Estimates, from a fitted model

# ML-estimated a-axis length [Å]; ML-estimated modulus of rigidity [gigapascals]; ML-estimated Debye temperature θ_D [K]; ML-estimated ΔH_f [eV/atom]
Sc-Rh compound Sc5Rh24 (I-43m, no. 217) 5.521 90 386 -0.33
Bi0.6As0.4F3 (Fm-3m, no. 225) 7.98 19 229 -2.2
dysprosium copper arsenide (DyCu4As2) (P42/mnm, no. 136) 7.02 42 275 -0.46
Eu2Cu9Sb7Se3 (P-6, no. 174) 7.93 27 204 -0.44
rubidium cobalt fluoride (Rb3CoF5) (I4/mcm, no. 140) 6.86 15 248 -2.7
potassium lithium beryllium fluoride (K2LiBe2F7) (P-421m, no. 113) 7.67 16 360 -3.4
PrCaPO (P4/nmm, no. 129) 4.253 45 362 -2.5
NdMgPO (P4/nmm, no. 129) 4.078 57 414 -2.3